Surrogate-model predictions

F-43m CdTe(100) on Pa-3 RuS2(100) | ML-estimated r²SCAN+rVV10 | work of separation per unit area 0.53 J m⁻²
P63/mmc Re(10-11) on P4/nmm SnO(001) | ML-estimated r²SCAN+rVV10 (remark: this method failed a lab check: work of separation) | work of separation per unit area 1.75 J m⁻²
Pd(111)–rutile-structured GeO2(110) interface | ML-estimated r²SCAN+rVV10 (remark: this method failed a lab check: a work of adhesion's change between two substrates) | interface separation energy 1.09 J m⁻²
cubic ScAl3(100) with a cubic ZrN(100) overlayer | ML-estimated r²SCAN+rVV10 | work of separation per unit area 1.77 J m⁻²